the ε-GaSe(0001)/triclinic In4Sn3O12(001) heterointerface was studied in ML-r²SCAN+rVV10 with HSE06 band edges, where its valence band lineup (film measured from the substrate) equals 2.30 eV.
Within ML-r²SCAN+rVV10 with HSE06 band edges, the cubic BaS(100)/monoclinic BiVO4(11-1) heterointerface, coincidence cell 2 is found to have a valence band lineup (film measured from the substrate) of 1.24 eV.
Pmc21 AlGaN2(100) [wurtzite (11-20)] on Pnma CaZrO3(010), fit 2 was studied in ML-r²SCAN+rVV10 with HSE06 band edges, where its valence band lineup (film measured from the substrate) equals 1.42 eV.
Within ML-r²SCAN+rVV10 with HSE06 band edges, the orthorhombic SrHfO3(001)/cubic BaSnO3(100) heterointerface, coincidence cell 4 is found to have a valence band lineup (film measured from the substrate) of 0.10 eV.
the monoclinic Ga4GeO8(001)/half-Heusler YPtSb(110) heterointerface, coincidence cell 2 was studied in ML-r²SCAN+rVV10 with HSE06 band edges, where its valence band lineup (film measured from the substrate) equals -3.79 eV.
Cmc21 Y3GaO6(110) on P21/c LaVO4(010) was studied in ML-r²SCAN+rVV10 with HSE06 band edges, where its valence band lineup (film measured from the substrate) equals 1.05 eV.
Within ML-r²SCAN+rVV10 with HSE06 band edges, the tetragonal InGaP2(112) [zincblende (110)]/orthorhombic BiInO3(100) heterointerface is found to have a valence band lineup (film measured from the substrate) of 1.65 eV.
R-3 ZnTiO3(10-14) on P42/nmc HfO2(101), fit 4 was studied in ML-r²SCAN+rVV10 with HSE06 band edges, where its valence band lineup (film measured from the substrate) equals -0.02 eV.
the α-CdP2(100)/cubic AlP(110) heterointerface was studied in ML-r²SCAN+rVV10 with HSE06 band edges, where its valence band lineup (film measured from the substrate) equals 0.49 eV.
P63mc CdBr2(0001) [4H polytype] on F-43m GaAs(111)B, fit 2 was studied in ML-r²SCAN+rVV10 with HSE06 band edges, where its valence band lineup (film measured from the substrate) equals -3.59 eV.
Within ML-r²SCAN+rVV10 with HSE06 band edges, the half-Heusler ZrCoBi(110)/cubic Cs2SnCl6(110) heterointerface, coincidence cell 2 is found to have a valence band lineup (film measured from the substrate) of 3.21 eV.
the tetragonal Sr2ZnN2(110)/cubic RbF(100) heterointerface was studied in ML-r²SCAN+rVV10 with HSE06 band edges, where its valence band lineup (film measured from the substrate) equals 5.64 eV.